Surrogate-model predictions

A-type La2O3, V_O vacancy next to a sodium atom at an interstitial site / surrogate HSE06 (remark: shallow levels aren't counted) / transition level above valence band (+1/-1): 4.77 eV